A fitted model's guesses for materials that may not exist (not simulated directly):

- orthorhombic CaGa<sub>4</sub>Se<sub>7</sub> (Pmn2<sub>1</sub>), (010)-oriented surface, from the bulk band edges: ML-r²SCAN VBM depth below vacuum 6.06 eV